Calculated results with some random noise added

| Compound | Space group | Case | Functional | Remark | Result |
|---|---|---|---|---|---|
| rutile TiO2 | P42/mnm | Al on Ti's site next to Mg on Ti's site | approximate HSE06 | sensitive to the host's soft mode; the host may rearrange around Al_Ti–Mg_Ti(+1) | +1/0 level relative to the VBM 0.52 eV |
| zinc-blende GaAs | - | vacancy on the As sublattice as a nearest neighbour of substitutional Cu on the Ga site | approximate HSE06 | v_As can rearrange into a lower defect | binding energy (positive if they attract) (Cu_Ga(0) + v_As(+1) → Cu_Ga–v_As(+1)) 1.82 eV |
| Ge | Fd-3m | Ti interstitial carrying total charge +1, diamond-cubic, unpaired electrons: 3 | approximate HSE06 | - | migration barrier (in all three dimensions) 1 eV |
| m-HfO2 | - | extra, interstitial O atom beside W on the Hf site | approximate HSE06 | W_Hf–O_i(+2) is lower with its parts further apart | binding energy of the complex formed via W_Hf(+2) + O_i(0) → W_Hf–O_i(+2) -0.38 eV |
| wurtzite AlN | - | S replacing a N atom paired with an extra, interstitial N atom | approximate HSE06 | - | thermodynamic +1/0 level above the valence band 1.59 eV |
| corundum (Al2O3) | - | extra O atom between lattice sites in the first coordination shell of Ga substituting for Al | approximate HSE06 | some electrons of Ga_Al–O_i(-4) may be the host's own; Ga_Al–O_i(-4) may not be converged | -2/-4 level, VBM-referenced 7.2 eV |
| YOF | R-3m | P_int in charge state +5, rhombohedral | approximate r2SCAN | r2SCAN's barrier changed by -0.77 eV from the smaller supercell to the larger, so it may not be converged in the cell's size; In r2SCAN another form that isn't compact lies up to 0.1 eV below the one that the barrier counts from; In r2SCAN the search met a form with two or more host atoms on other elements' sites, 4.0 eV under the path's top; The r2SCAN search in 96 sites also met a path whose top is at only about 1.8 eV; The lowest form's or the saddle's largest moves, in the smaller cell and then in HSE06, add up to over 0.8 Å, so HSE06's value is less sure | long-range migration barrier (within the (0 0 1) plane) 2.74 eV |
| wurtzite GaN | P63mc | C on the Ga sublattice adjacent to the F-on-N substitution | approximate HSE06 | - | fixed-charge binding energy (q = +2) 1.66 eV |